Estimates from a network trained on simulations for possibly hypothetical materials (not simulated directly)

formula  theory  remark  predicted Tauc gap energy ET [eV]
amorphous As10Ge6S78Te6  ML-r²SCAN with HSE06's shift  a learned potential made the glass; this method failed a lab check  1.9
melt-quenched amorphous Hf₀.₆₆Nb₀.₂₆Si₀.₀₈O₂.₁₃  ML-r²SCAN with HSE06's shift  a learned potential made the glass; this method failed a lab check  4.4